A machine-learned model estimated all of the following values to approximate the stated functional; they are not calculations or measurements. Some random noise has been added.

If you need the pairing energy for neutral defects (energy released on pairing) for the As_N-Mo_i complex in wurtzite GaN, ML-estimated HSE06 gives about 1.05 eV.
ML-estimated HSE06 | the As_Cd–Si_Cd center in zinc-blende CdTe | E_bind (energy cost of separating the pair) for neutral pair from neutral constituents | about 0.2 eV
ML-estimated HSE06 binding energy (positive if they attract) (between neutral defects) for interstitial Fe next to interstitial O in 4H-SiC (P63mc): 2.73 eV.
The ML-estimated HSE06 functional places the binding energy (positive if they attract) (between neutral defects) for an aluminum–vacancy defect pair (Al_Zr–v_Si) in ZrSiO4 (#141) at 1.4 eV.
In this work, the pairing energy (isolated neutral defects minus neutral pair, positive if bound) for substitutional Hf on the W site paired with an added Hf atom on top of the layer at nearest-neighbour distance in single-layer tungsten disulfide at the ML-estimated HSE06 level is 1.1 eV.
Modelling a vacancy of O next to Pt on Ti's site in anatase TiO2 (I41/amd) with ML-estimated HSE06, one finds that the Eb (positive means attraction) for neutral pair from neutral constituents is about 3.1 eV.
In this work, the E_b for neutral defects (positive means attraction) for fluorine substituting for selenium next to molybdenum in an interstitial position in 2H-Se2W (P6_3/mmc) at the ML-estimated HSE06 level is 2.9 eV.
ML-estimated HSE06 puts the binding energy of the complex for neutral defects (energy cost of separating the pair) for the Ni–Na complex (Ni_Be–Na_i) in wurtzite beryllium oxide (P63mc, no. 186) at 2.0 eV.
[ML-estimated HSE06] The binding energy E_b for neutral pair from neutral constituents (energy released on pairing) for a missing N atom neighboring a Cr-for-Si substitution in β-silicon nitride is 4.0 eV.
In this work, the pairing energy (isolated neutral defects minus neutral pair, positive if bound) for a single Zr adatom with one Si atom in place of a host Te atom as its nearest neighbour in single-layer molybdenum ditelluride at the ML-estimated HSE06 level is 0.3 eV.
In the case of Hf-site Y adjacent to the Sc interstitial (Y_{Hf}–Sc_{i}) in HfO2 (Pca2_1), the binding energy (positive if they attract) (between neutral defects) from ML-estimated HSE06 is 5.8 eV.
We consider a carbon–manganese defect pair (C$_\text{Te}$–Mn$_\text{i}$) in zinc telluride, for which the ML-estimated HSE06 pair binding energy (neutral defects, positive means attraction) is about 3.3 eV.
Entry for the v_Cd–Mo_i complex in cadmium(II) telluride (CdTe): ML-estimated HSE06 association energy (neutral defects, energy released on pairing) = about 3.1 eV.
The value we adopt for the ML-estimated HSE06 binding energy (positive if they attract) (between neutral defects) of Se at the O position adjacent to B at an interstitial site in zircon-type ZrSiO₄ is -0.52 eV.
Within the ML-estimated HSE06 approximation, the complex binding energy (> 0 is attractive) for neutral pair from neutral constituents for the complex formed by an interstitial niobium atom and an interstitial gold atom in 3C-CSi takes the value 2.3 eV.
For the binding energy (positive if they attract) (between neutral defects) for a pair made of Cr in an interstitial position and substitutional Ni on the Si site in 4H-silicon carbide, the ML-estimated HSE06 value is 3.8 eV.
The value we adopt for the ML-estimated HSE06 binding energy (positive if they attract) (between neutral defects) of a Cl–Sc defect pair (Cl_O–Scᵢ) in corundum (aluminum oxide) is about -1.6 eV.
Property: association energy (neutral pair from neutral constituents, energy released on pairing); system: a nearest-neighbor V_C–Ca_C pair in cubic diamond (C); ML-estimated HSE06 value: 8.49 eV.
